Estimated by a model fitted to DFT

Formula; Functional; Remark; Work of separation [J/m²]
Fm-3m Cs2ZrCl6(100) on Aea2 Si2CN4(100); estimated r2SCAN+rVV10; -; 0.2
film of MoP2(111) (Cmc21) on Cs(111) (Im-3m); estimated r2SCAN+rVV10; -; 0.9
film of HoHg(100) (Pm-3m) on Er2O2Se(01-11) (P-3m1); estimated r2SCAN+rVV10; this method failed a lab check: work of separation; 2
R-3c InBO3(10-14) on Imm2 SrSi6N8(010); estimated r2SCAN+rVV10; -; 2.5
film of TmAu(100) (Pm-3m) on MoN(10-10) (P63mc); estimated r2SCAN+rVV10; -; 3.4
film of Ta5Si3(110) (I4/mcm) on TaS2(0001) (P63/mmc); estimated r2SCAN+rVV10; -; 2.4
I-42d CuInSe2(103) on Pmmm KAuO2(001); estimated r2SCAN+rVV10; -; 0.4
Pnma Ni2Si(100) on Cmcm TaB(010); estimated r2SCAN+rVV10; -; 5.5
Im-3m Ta(110) on Pm-3m PrCd(110); estimated r2SCAN+rVV10; -; 2.8
Fd-3m LaMg2(111) on F-43m NiMnSb(111); estimated r2SCAN+rVV10; -; 2.3
film of Bi2O2Se(112) (I4/mmm) on Ag2BaGeS4(100) (I-42m); estimated r2SCAN+rVV10; -; 0.4
film of V(110) (Im-3m) on TiCoSb(110) (F-43m); estimated r2SCAN+rVV10; this method failed a lab check: work of separation; 4.4